According to ML-r²SCAN+rVV10, In(101) on N-ended Ta2N(11−21) (ε-Fe2N structure) (remark: this method failed a lab check) has a work of separation of 1.29 J/m².
At the ML-r²SCAN+rVV10 level, the HfSi(210) (FeB type)/La(111) interface (remark: this method failed a lab check) shows a work of separation of 2.48 J/m².
At the ML-r²SCAN+rVV10 level, the LaAlO3(10−10) (rhombohedral perovskite type)/Ru(0001) interface (remark: this method failed a lab check) shows a work of separation of 1.23 J/m².
According to ML-r²SCAN+rVV10, Cd(0001) on Y2Si2O7(111) (thortveitite structure) (remark: this method failed a lab check) has a work of separation of 0.50 J/m².
At the ML-r²SCAN+rVV10 level, the GeO2(100) (rutile structure)/Tl(0001) interface (remark: this method failed a lab check) shows a work of separation of 0.54 J/m².
At the ML-r²SCAN+rVV10 level, the SiO2(001) (α-cristobalite structure)/Ca(111) interface (remark: this method failed a lab check) shows a work of separation of 2.65 J/m².
At the ML-r²SCAN+rVV10 level, the CoSi2(111) (fluorite type)/Na(110) interface (remark: this method failed a lab check) shows a work of separation of 1.71 J/m².
At the ML-r²SCAN+rVV10 level, the NiSi2(111) (fluorite type)/Re(0001) interface (remark: this method failed a lab check) shows a work of separation of 3.75 J/m².
At the ML-r²SCAN+rVV10 level, the Y2SiO5(−111) (X2 oxyorthosilicate type)/Cu(111) interface (remark: this method failed a lab check) shows a work of separation of 0.99 J/m².
At the ML-r²SCAN+rVV10 level, the RuSi(110) (caesium chloride type)/Sn(100) interface (remark: this method failed a lab check) shows a work of separation of 1.75 J/m².
According to ML-r²SCAN+rVV10, the KTaO3(110) (cubic perovskite type)/Co(0001) interface (remark: this method failed a lab check) has a work of separation of 1.15 J/m².
At the ML-r²SCAN+rVV10 level, the LaInO3(010) (orthorhombic perovskite type)/Mo(110) interface (remark: this method failed a lab check) shows a work of separation of 3.09 J/m².
At the ML-r²SCAN+rVV10 level, the LiF(110) (rock salt type)/Ru(0001) interface (remark: this method failed a lab check) shows a work of separation of 0.63 J/m².
According to ML-r²SCAN+rVV10, the V-terminated V3Si(001) (A15 type)/Co(0001) interface (remark: this method failed a lab check) has a work of separation of 4.34 J/m².
According to ML-r²SCAN+rVV10, the Ta2Si(101) (CuAl2 type)/V(110) interface (remark: this method failed a lab check) has a work of separation of 4.90 J/m².
According to ML-r²SCAN+rVV10, the SrMoO4(112) (scheelite type)/Au(111) interface (remark: this method failed a lab check) has a work of separation of 0.52 J/m².